Values estimated by a neural network for materials that may not exist

ML-r2SCAN+rVV10 with HSE06 band edges gives lithium niobate-type LiTaO3 (11−20) with a Pb (001) overlayer an n-SBH of 0.95 eV.
ML-r2SCAN+rVV10 gives a-Si0.91Al0.09O0.88N0.72 (remark: a learned potential made the glass) a density of 2.73 g cm⁻³.
ML-r²SCAN predicts that Al3 As12 Sb8 Zn1 [#111] has a bulk modulus B0 of 45.5 GPa.
ML-r2SCAN+U+rVV10 gives Br9 K1 Rb3 U2 [#164] an unscreened plasma frequency of 0.43 eV.
ML-r²SCAN gives Bi1 Rh6 Ta1 [#187] a modulus of rigidity of 98 GPa.
ML-r²SCAN predicts that the Cu host with Mg solute at T = 600 K has a ΔG_seg (bulk → GB) of -0.46 eV.
ML-r2SCAN+rVV10 gives Bi6 Ra5 S20 Y4 [#12] a valence-band hole effective mass of 1.15 mₑ.
ML-HSE06 predicts that ZnSc2GeO6 [R3] has an estimated electronic band gap of 5.54 eV.
ML-r²SCAN gives a TiZn2/c-BN (110) Schottky contact an interface energy of 2.85 J m⁻².
ML-r²SCAN gives ScHfB3 [Cmcm] an unscreened plasma frequency of 4.32 eV.
ML-r2SCAN+rVV10 gives P63/mmc Ru(0001) on Cmcm ScGe(001), fit 3 (remark: this method failed a lab check) a work of separation of 3.55 J m⁻².
ML-r2SCAN+rVV10 gives LiSbTe2 [P-3m1] an estimated electronic band gap of 0.86 eV.
ML-r²SCAN gives K2 N2 Ti1 [#72] a ΔEf of -0.88 eV/atom.
ML-r²SCAN predicts that Si3Pb in contact with a-ZrO2 (remark: a learned potential made the glass) has an unrelaxed interfacial separation energy per unit area of 1.07 J m⁻².
ML-r2SCAN+rVV10 predicts that amorphous Si52Co48 oxide (remark: a learned potential made the glass) has a density of 3.27 g cm⁻³.
ML-r2SCAN with HSE06 band edges predicts that a PtBi2/AlGaAs2 (110) Schottky contact (remark: this method failed a lab check) has an n-SBH of 1.04 eV.
ML-r2SCAN+rVV10 predicts that Ta-terminated 211 MAX-type Ta2AlC (0001) with a Ni (001) overlayer (remark: this method failed a lab check) has a work of separation of 5.75 J m⁻².
ML-HSE06 gives Al on Ti's site in TiGe2O6 [C2/c] (remark: further charges may be stable) an acceptor ionization energy (−/0) of 1.34 eV.
ML-r²SCAN predicts that Ag15 Ba3 In4 La2 Zn4 [#25] has a ΔEf of -0.26 eV/atom.
ML-r²SCAN predicts that Cd1 Ge1 Li2 S4 [#31] has an ε_inf of 4.55.
ML-PBEsol predicts that a neutral nitrogen vacancy (V(N)) in Mo5 N29 Ti25 [#83] (N-rich conditions) has a ΔEf of 0.72 eV.
ML-r2SCAN+rVV10 with HSE06 band edges gives Pd(111) on NaCl(110) (rock salt structure) an n-SBH of 3.08 eV.
ML-r2SCAN+D4 gives the (01-12) surface plane of Bi1 Fe53 [#155] an electron work function of 4.13 eV.
ML-r2SCAN+rVV10 with HSE06 band edges predicts that a cadmium vacancy (V(Cd)) in Cd4 Lu2 S2 Te5 [#122] (in the growth limit that most favours this defect) (remark: further charges may be stable) has a formation energy (EF = Eg/2) of 0.86 eV.